formula & method & remark & mass per unit volume [g/cm3] \\
\hline
amorphous Al–Ta (75 at.% Al and 25 at.% Ta) & ML-r2SCAN meta-GGA & a learned potential made the glass & 6.8 \\
amorphous Ge25Te42Se24S9 & ML-r²SCAN+rVV10 & a learned potential made the glass & 4.7 \\
amorphous hafnium aluminum oxynitride (Al/(Hf+Al) = 0.4, N/(N+O) = 0.05) & ML-r²SCAN+rVV10 & a learned potential made the glass & 7.5 \\
amorphous Pb₀.₃₄Se₀.₃₆S₀.₃ & ML-r²SCAN+rVV10 & a learned potential made the glass & 6.1 \\
amorphous tantalum niobium aluminum oxynitride (Nb/(Ta+Nb+Al) = 0.28, Al/(Ta+Nb+Al) = 0.15, N/(N+O) = 0.31) & ML-r²SCAN+rVV10 & a learned potential made the glass & 7.0 \\
amorphous Al₀.₆₃Hf₀.₁₃Ta₀.₁B₀.₁₄ & ML-r2SCAN meta-GGA & a learned potential made the glass & 6.5 \\
amorphous Al72B11Co9Ti8 oxide & ML-r²SCAN+rVV10 & a learned potential made the glass & 3.3 \\
amorphous Ta₀.₆₃Ti₀.₂₈Hf₀.₀₉ & ML-r2SCAN meta-GGA & a learned potential made the glass & 13.0 \\
amorphous Sn47Zn26Ni16Ga11 oxide & ML-r²SCAN+rVV10 & a learned potential made the glass & 6.2 \\
amorphous Ta₀.₅₆Nb₀.₃₅Si₀.₀₉O₂.₄₅₅ & ML-r²SCAN+rVV10 & a learned potential made the glass & 5.8 \\
amorphous Co₀.₈₅Zr₀.₀₈Fe₀.₀₇ & ML-r2SCAN meta-GGA & a learned potential made the glass & 8.6 \\
amorphous P62Sr31Si7 & ML-r2SCAN meta-GGA & a learned potential made the glass & 3.7 \\
amorphous Ca₀.₄₃Hf₀.₃₃Ti₀.₁₄Y₀.₁O₁.₅₂ & ML-r²SCAN+rVV10 & a learned potential made the glass & 5.6 \\
amorphous Ge₀.₈₇Zr₀.₁₃O₂ & ML-r²SCAN+rVV10 & a learned potential made the glass & 3.8 \\
amorphous Hf₀.₄₆Ti₀.₂₈Al₀.₂₆O₁.₈₇ & ML-r²SCAN+rVV10 & a learned potential made the glass & 6.6 \\
non-crystalline TiO$_{2}$/Al$_{2}$O$_{3}$-doped SiO$_{2}$ (12.3 mol% TiO$_{2}$ and 2.6 mol% Al$_{2}$O$_{3}$) & ML-r²SCAN+rVV10 & a learned potential made the glass & 2.3 \\